compound, theory, free energy of segregation to grain boundaries [eV]
Ni(La) alloy at 750 K, ML-DFT (r2SCAN), -2.2